Neural-network predictions (not first-principles results):

ML-HSE run on TaSrF₇ in Pa3̄, interstitial F (Fᵢ) (remark: further charges may be stable) finished: (+/0) donor level below the conduction band = 6.43 eV
ML-r²SCAN run on Ba3Hg10In in Immm finished: elastic constant C13 = 31 GPa
ML-r²SCAN run on ZrLi4 in Imma finished: Drude plasma energy (maximum over directions) = 3.04 eV
ML-r²SCAN run on LaHf₅ in Cmmm finished: reflectance at 450 nm = 53.7 %
ML-HSE06 with spin–orbit coupling run on BeZn2Cd3Sn6As12 in C2/c finished: density of states effective mass for electrons = 0.052 m0
ML-r²SCANh run on CuSiO₃ in R3c finished: ρ = 3.76 g/cm^3
ML-r²SCAN run on SnMnPt₂ in Fm3̄m finished: bulk modulus (K) = 160 GPa
ML-r²SCAN run on Lu₃LaS₆ in Pmm2 finished: magnetic moment per atom = 0.000 μB/atom
ML-r²SCAN with HSE06 band edges run on Ca2Mg4Si3Sn3N12 in P3121, N vacancy (remark: further charges may be stable) finished: (+/0) donor level below the conduction band = 0.43 eV
ML-r²SCAN+rVV10 shifted to the HSE06 gap run on Ta3Br7 in Cmce finished: refractive index at 589 nm for light polarized along c = 2.66
ML-r²SCAN+U run on SnMnCaO₄ in Pnma, 300 K finished: phonon frequency at which cumulative κ_lat reaches 90% of the total = 157 cm-1
ML-r²SCAN run on Hf6Zr3Al7V2Co6Ir12 in Cmm2 finished: resistivity–mean free path product along the best axis = 28.0 ×10⁻¹⁶ Ω m²
ML-r²SCAN+U run on Fe₂YRa₃O₉ in P3m1 finished: transverse speed of sound = 2.78 km s⁻¹
ML-r²SCAN run on Tm2NiSi3 in P6/mmm finished: universal anisotropy index (5G_V/GR + KV/KR − 6) = 0.217
ML-r²SCAN+rVV10 and r²SCAN run on Bi₄OS₅ in C2/m finished: polaron effective mass m*p (electron) = 0.367 m0
ML-r²SCAN run on Bi₂SnAg₆Sc₃Y₁₁ in P4/mbm finished: absorptive part ε2 of the interband dielectric function averaged from 800 to 2500 nm = 31.4